Estimates for ideal, clean interfaces

ML-r2SCAN+rVV10 gives P63/mmc Re(0001) on Cmcm LaRh(010) an ideal work of separation of 2.74 J/m2. ML-r2SCAN+rVV10 predicts that HfS2 (0001)/Sr2PdO3 (001) has an ideal work of separation of 0.58 J/m2.